Surrogate-model predictions

wurtzite GaN (P63mc), F–S defect pair (F_{N}–S_{N}) by surrogate DFT-HSE06 (remark: shallow levels aren't counted) -> ε(+3/+1) − Ev 1.94 eV
h-BN (P63/mmc), Sc–Y defect pair (Sc_{B}–Y_{B}) by surrogate DFT-HSE06 (remark: shallow levels aren't counted) -> ε(+2/+1) − Ev 0.15 eV
zinc-blende SiGe (F-43m), As–Pt defect pair (As_{Si}–Pt_{Ge}), long-range-ordered alloy by ML-predicted DFT-HSE06 (remark: shallow levels aren't counted) -> ε(+1/0) − Ev 0.34 eV
monoclinic ZrO2 (P21/c), La–Zn defect pair (La_{Zr}–Zn_{Zr}) by ML-estimated DFT-HSE06 (remark: shallow levels aren't counted) -> acceptor ionization energy (0/−1) 0.93 eV